crystal & functional & remark & result \\
\hline
a-Sc0.8Ta0.2O1.7/1L-MoSe2 interface & ML-r²SCAN with hybrid band edges & a learned potential made the glass; this method failed a lab check & barrier height for electrons going from MoSe2 to Sc0.8Ta0.2O1.7 1.95 eV \\
a-Ca0.7Zr0.3O1.3/GaN interface & ML-r²SCAN with hybrid band edges & a learned potential made the glass; this method failed a lab check & barrier height for electrons going from GaN to Ca0.7Zr0.3O1.3 1.48 eV \\
a-Al0.6Hf0.4O1.7/4H-SiC interface & ML-r²SCAN with hybrid band edges & a learned potential made the glass; this method failed a lab check & barrier height for electrons going from 4H-SiC to Al0.6Hf0.4O1.7 1.11 eV \\
a-Dy0.7Mg0.3O1.35/SiGe3 interface & ML-r²SCAN with hybrid band edges & a learned potential made the glass; this method failed a lab check; 4f levels left out & barrier height for electrons going from SiGe3 to Dy0.7Mg0.3O1.35 2.23 eV \\
a-Sc0.7Zr0.3O1.2N0.3/4H-SiC interface & ML-r²SCAN with hybrid band edges & a learned potential made the glass; this method failed a lab check & barrier height for electrons going from 4H-SiC to Sc0.7Zr0.3O1.2N0.3 0.10 eV \\
amorphous Mg0.7Er0.3O1.85 on 4H-SiC & ML-r²SCAN with hybrid band edges & a learned potential made the glass; this method failed a lab check; 4f levels left out & barrier height for electrons going from 4H-SiC to Mg0.7Er0.3O1.85 0.41 eV \\
a-Ga0.8In0.2O1.5/GaN interface & ML-r²SCAN with hybrid band edges & a learned potential made the glass; this method failed a lab check & barrier height for electrons going from GaN to Ga0.8In0.2O1.5 -0.46 eV \\
a-Si0.8Ga0.2O1.63N0.18/InP interface & ML-r²SCAN with hybrid band edges, after melting in r²SCAN & this method failed a lab check & barrier height for electrons going from InP to Si0.8Ga0.2O1.63N0.18 3.46 eV \\
amorphous La0.5Si0.5O1.5N0.17 on GaN & ML-r²SCAN with hybrid band edges & a learned potential made the glass; this method failed a lab check & barrier height for electrons going from GaN to La0.5Si0.5O1.5N0.17 2.53 eV \\
a-Ga0.9Si0.1O1.13N0.28/1L-MoS2 interface & ML-r²SCAN with hybrid band edges & a learned potential made the glass; this method failed a lab check & barrier height for electrons going from MoS2 to Ga0.9Si0.1O1.13N0.28 0.36 eV \\
a-Tb0.7Si0.3O1.2N0.3/GaSb interface & ML-r²SCAN with hybrid band edges & a learned potential made the glass; this method failed a lab check; 4f levels left out & barrier height for electrons going from GaSb to Tb0.7Si0.3O1.2N0.3 2.28 eV \\
a-Y0.6Al0.4O1.5/1L-MoS2 interface & ML-r²SCAN with hybrid band edges & a learned potential made the glass; this method failed a lab check & barrier height for electrons going from MoS2 to Y0.6Al0.4O1.5 3.26 eV \\
a-Ca0.8La0.2S1.1/Ge interface & ML-r²SCAN with hybrid band edges & a learned potential made the glass; this method failed a lab check & barrier height for electrons going from Ge to Ca0.8La0.2S1.1 1.90 eV \\
a-P0.8Mg0.2O2.2/1L-WS2 interface & ML-r²SCAN with hybrid band edges & a learned potential made the glass; this method failed a lab check & barrier height for electrons going from WS2 to P0.8Mg0.2O2.2 2.61 eV \\
a-Hf0.6Zn0.4O0.97N0.42/InP interface & ML-r²SCAN with hybrid band edges & a learned potential made the glass; this method failed a lab check & barrier height for electrons going from InP to Hf0.6Zn0.4O0.97N0.42 1.73 eV \\
a-Al2Ti2S7/4H-SiC interface & ML-r²SCAN with hybrid band edges & a learned potential made the glass; this method failed a lab check & barrier height for electrons going from 4H-SiC to Al2Ti2S7 0.16 eV \\
a-Y2O3/SiGe interface & ML-r²SCAN with hybrid band edges & a learned potential made the glass; this method failed a lab check & barrier height for electrons going from SiGe to Y2O3 1.87 eV \\
a-Y0.7Hf0.3O1.65/GaN interface & ML-r²SCAN with hybrid band edges & a learned potential made the glass; this method failed a lab check & barrier height for electrons going from GaN to Y0.7Hf0.3O1.65 1.56 eV \\
a-Hf0.6Ga0.4O1.8/InGaAs2 interface & ML-r²SCAN with hybrid band edges & a learned potential made the glass; this method failed a lab check & barrier height for electrons going from InGaAs2 to Hf0.6Ga0.4O1.8 2.32 eV \\
a-Zr0.9B0.1O1.95/4H-SiC interface & ML-r²SCAN with hybrid band edges & a learned potential made the glass; this method failed a lab check & barrier height for electrons going from 4H-SiC to Zr0.9B0.1O1.95 0.41 eV \\
a-Si0.9Y0.1O1.95/1L-WSe2 interface & ML-r²SCAN with hybrid band edges & a learned potential made the glass; this method failed a lab check & barrier height for electrons going from WSe2 to Si0.9Y0.1O1.95 2.16 eV \\
a-Ti0.8Si0.2O2/1L-WS2 interface & ML-r²SCAN with hybrid band edges & a learned potential made the glass; this method failed a lab check & barrier height for electrons going from WS2 to Ti0.8Si0.2O2 0.27 eV \\
a-P2Hf2O9/InGaSb2 interface & ML-r²SCAN with hybrid band edges & a learned potential made the glass; this method failed a lab check & barrier height for electrons going from InGaSb2 to P2Hf2O9 3.92 eV \\
a-Ti0.6Hf0.4O1.22N0.52/1L-MoS2 interface & ML-r²SCAN with hybrid band edges & a learned potential made the glass; this method failed a lab check & barrier height for electrons going from MoS2 to Ti0.6Hf0.4O1.22N0.52 0.70 eV \\